Provenance: each value below was estimated by a machine-learned model emulating the named method, and none was calculated or measured. Some random noise has been added.

The surrogate HSE06 data give the neutral-interstitial binding energy for the Te2V cluster in silicon with Cr at an interstitial site attached as 1.44 eV.
Surrogate r2SCAN segregation energy (dopant energy at the best interface site minus that inside the semiconductor) for an interface between MoNi4 and Ge(001) containing the Al-on-Ge substitution (remark: an idealized interface): about -1.1 eV.
The surrogate r2SCAN prediction for the interface segregation energy of one Ge atom in place of a host Si atom where RhSi meets Si(110) (remark: an idealized interface) is about -0.3 eV.
When Mo occupying one Si site in the first coordination shell of a substitutional Br atom in Si is treated with surrogate HSE06, the pair binding strength (energy by which the neutral pair lies below its separate neutral constituents) is 1.89 eV.
The surrogate r2SCAN relaxed work of separation (impurity left on the energetically preferred surface) for an interface holding 13.9 Cl atoms per square nanometre between Au(111) and Nb2O5(111) (B-type pentoxide structure) (remark: not checked against measurements) is about 0.2 J/m².
When one Zn atom in an interstitial position trapped by the Se3V cluster in silicon is treated with surrogate HSE06, the capture energy (drop in energy on adding one neutral interstitial to the neutral cluster) is 2.78 eV.
